{"compound": "Mg₈Se₇S", "space_group": "F-43m", "system": "T = 300 K", "method": "ML-DFT-r2SCAN", "frequency below which heat is carried (50%) [cm-1]": 47}
{"compound": "Ca₆GaSi₂Sb₄P", "space_group": "P1", "system": "T = 300 K", "method": "ML-DFT-r2SCAN", "frequency below which heat is carried (50%) [cm-1]": 37}
{"compound": "SrCoMoO6", "space_group": "C2", "system": "at 300 K", "method": "ML-r2SCAN+U", "frequency below which heat is carried (50%) [cm-1]": 62}
{"compound": "Ga4PAs3", "space_group": "P-43m", "system": "at 300 K", "method": "ML-r2SCAN+rVV10", "frequency below which heat is carried (50%) [cm-1]": 56}
{"compound": "K4Ca3Zr4Te4S9", "space_group": "P-1", "system": "at 300 K", "method": "ML-DFT-r2SCAN", "frequency below which heat is carried (50%) [cm-1]": 38}
{"compound": "BaAlGaPo₃Se₄S₆", "space_group": "P4/nmm", "system": "T = 300 K", "method": "ML-r2SCAN+rVV10", "frequency below which heat is carried (50%) [cm-1]": 31}
{"compound": "Y₄MnOSe₆", "space_group": "P6₃mc", "system": "T = 300 K", "method": "ML-DFT-r2SCAN", "frequency below which heat is carried (50%) [cm-1]": 46}
{"compound": "Sr2ZnSeS2", "space_group": "Cmc21", "system": "at 300 K", "method": "ML-DFT-r2SCAN", "frequency below which heat is carried (50%) [cm-1]": 42}
{"compound": "Au₃GaO₆", "space_group": "P-1", "system": "T = 300 K", "method": "ML-DFT-r2SCAN", "frequency below which heat is carried (50%) [cm-1]": 55}
{"compound": "Hg₂Mo₂S₇", "space_group": "P-1", "system": "T = 300 K", "method": "ML-DFT-r2SCAN", "frequency below which heat is carried (50%) [cm-1]": 28}
{"compound": "SrGa₄O₇", "space_group": "C2/c", "system": "T = 300 K", "method": "ML-DFT-r2SCAN", "frequency below which heat is carried (50%) [cm-1]": 54}
{"compound": "Ca4MgZnO6", "space_group": "C2/c", "system": "at 300 K", "method": "ML-DFT-r2SCAN", "frequency below which heat is carried (50%) [cm-1]": 87}
{"compound": "pyrochlore dysprosium stannate", "system": "T = 300 K", "method": "ML-DFT-r2SCAN", "frequency below which heat is carried (50%) [cm-1]": 49}
{"compound": "MgMnHfS₄", "space_group": "Imma", "system": "T = 300 K", "method": "ML-DFT-r2SCAN", "frequency below which heat is carried (50%) [cm-1]": 34}
{"compound": "CsCeCdSe₃", "space_group": "Cmcm", "system": "T = 300 K", "method": "ML-r2SCAN+rVV10", "frequency below which heat is carried (50%) [cm-1]": 38}
{"compound": "Ba2TiMn2P2O12", "space_group": "P4/mmm", "system": "at 300 K", "method": "ML-r2SCAN+U", "frequency below which heat is carried (50%) [cm-1]": 60}